Surrogate-model predictions (not simulated directly)

1. Ca2Sc2V4GeBIr4 (P1, no. 1): ML-DFT-r2SCAN energy of the lowest plasmon mode 15.2 eV
2. CuGa2 deposited on diamond(001): ML-r2SCAN with HSE06 band edges (remark: this method failed a lab check) EF − Ev at the interface 0.70 eV
3. InCoCl6 (C2): ML-DFT-r2SCAN r2SCAN band gap without spin-orbit coupling 1.68 eV
4. zinc gallium iron nitride Zn2Ga5Fe4N5 (I-4, no. 82): ML-DFT-r2SCAN localised surface plasmon Q factor (−ε1/ε2) for 633 nm light 0.04